Estimated by a model fitted to DFT

[ML-predicted HSE06] monoclinic ZrO2, Ta on Zr's site next to W on Zr's site: energy lowering upon pairing, Ta_Zr(+1) + W_Zr(+1) → Ta_Zr–W_Zr(+2) = -0.08 eV
[ML-HSE06] SiGe, ordered as zinc blende (the real alloy is random), B_Ge substitutional defect and O at a site normally held by Ge side by side: charge-neutral pair binding energy = 0.83 eV
[ML-predicted HSE06] diamond cubic Si (Fd-3m), single Ag atom replacing Si directly beside the O_i defect: binding energy with the Fermi level at the conduction band's bottom = 0.48 eV
[estimated HSE06] bixbyite In2O3, Hf on the In sublattice as a nearest neighbour of a single Na interstitial: stabilization energy of the pair in Hf_In(+1) + Na_i(+1) → Hf_In–Na_i(+2) = -0.32 eV